Approximate values: calculated results with some random noise added.

Question: For a ZnS₁₋ₓTeₓ (x = 0.5625)/AlAs₀.₃₁₂₅P₀.₅₆₂₅Sb₀.₁₂₅ heterostructure grown on Ge(110), what is the valence band offset of ZnS₀.₄₃₇₅Te₀.₅₆₂₅ with respect to AlAs₀.₃₁₂₅P₀.₅₆₂₅Sb₀.₁₂₅ in approximate HSE06 with spin–orbit coupling? Answer: about -0.15 eV.
For a ZnₓMg₁₋ₓS (x = 0.6875)/CdS heterostructure grown on GaAs(001), the approximate HSE06 with spin–orbit coupling valence band offset of Zn₀.₆₈₇₅Mg₀.₃₁₂₅S with respect to CdS is about 0.0 eV.
Result for a Si₁₋ₓGeₓ (x = 0.96875)/Si₁₋ₓGeₓ (x = 0.59375) heterostructure grown on Si(001), approximate HSE06 with spin–orbit coupling level, valence band offset of Si₀.₀₃₁₂₅Ge₀.₉₆₈₇₅ with respect to Si₀.₄₀₆₂₅Ge₀.₅₉₃₇₅: about 0.5 eV.
Using approximate HSE06 with spin–orbit coupling, we find that the valence band offset of AlAs₀.₅P₀.₅ with respect to GaAs for an AlAs₁₋ₓPₓ (x = 0.5)/GaAs heterostructure grown on GaAs(110) is -0.85 eV.
Note that the approximate HSE06 with spin–orbit coupling valence band offset of GaP with respect to AlAs for GaP/AlAs on AlAs0.1875P0.8125(001) is about 0.10 eV.
Property: valence band offset of In₀.₃₁₂₅Ga₀.₆₈₇₅As with respect to AlAs; system: In0.3125Ga0.6875As/AlAs on GaAs(110); approximate HSE06 with spin–orbit coupling value: about 0.9 eV.
Using approximate HSE06 with spin–orbit coupling, we find that the valence band offset of In₀.₅Al₀.₀₆₂₅Ga₀.₄₃₇₅As₀.₇₅P₀.₂₅ with respect to InAs₀.₃₇₅P₀.₆₂₅ for an In₀.₅Al₀.₀₆₂₅Ga₀.₄₃₇₅As₀.₇₅P₀.₂₅/InAs₁₋ₓPₓ (x = 0.625) heterostructure grown on InP(110) is about 0.0 eV.
At the approximate dielectric-dependent hybrid with spin–orbit coupling level, the valence band offset of β-Ga₂O₃ with respect to β-Al₁.₂₅In₀.₂₅Ga₀.₅O₃ for a β-Ga₂O₃/β-Al₁.₂₅In₀.₂₅Ga₀.₅O₃ heterostructure grown on β-Al₁.₂₅In₀.₂₅Ga₀.₅O₃(001) (remark: this method failed a lab check: barrier for holes) is 0.10 eV.
We consider a ZnₓCd₁₋ₓTe (x = 0.625)/GaSb heterostructure grown on GaSb(110), for which the approximate HSE06 with spin–orbit coupling valence band offset of Zn₀.₆₂₅Cd₀.₃₇₅Te with respect to GaSb is about -0.49 eV.
Property: valence band offset of PbSnO₃ with respect to SrZr₀.₇₅Hf₀.₂₅O₃; system: PbSnO3/SrZr0.75Hf0.25O3 on SrHf0.75Ti0.25O3(001); approximate dielectric-dependent hybrid with spin–orbit coupling value: 1.16 eV.
System: LaGa0.25In0.75O3/KNbO3 on LaGa0.25In0.75O3(001); functional: approximate dielectric-dependent hybrid with spin–orbit coupling; valence band offset of LaGa₀.₂₅In₀.₇₅O₃ with respect to KNbO₃: -0.20 eV.
If approximate HSE06 with spin–orbit coupling is used for a GaSb/In₀.₀₆₂₅Al₀.₉₃₇₅As₀.₇₅Sb₀.₂₅ heterostructure grown on InAs₀.₆₂₅P₀.₃₇₅(001), the resulting valence band offset of GaSb with respect to In₀.₀₆₂₅Al₀.₉₃₇₅As₀.₇₅Sb₀.₂₅ is 1.0 eV.
Within approximate dielectric-dependent hybrid with spin–orbit coupling, the valence band offset of β-Al₀.₂₅Ga₁.₇₅O₃ with respect to β-Al₁.₅In₀.₅O₃ for a β-(AlₓGa₁₋ₓ)₂O₃ (x = 0.125)/β-(AlₓIn₁₋ₓ)₂O₃ (x = 0.75) heterostructure grown on β-Ga₂O₃(010) (remark: this method failed a lab check: barrier for holes) comes to about 0.41 eV.
We consider an In₀.₆₈₇₅Al₀.₃₁₂₅As₀.₀₆₂₅Sb₀.₉₃₇₅/InₓAl₁₋ₓSb (x = 0.5625) heterostructure grown on InSb(001), for which the approximate HSE06 with spin–orbit coupling valence band offset of In₀.₆₈₇₅Al₀.₃₁₂₅As₀.₀₆₂₅Sb₀.₉₃₇₅ with respect to In₀.₅₆₂₅Al₀.₄₃₇₅Sb is 0.1 eV.
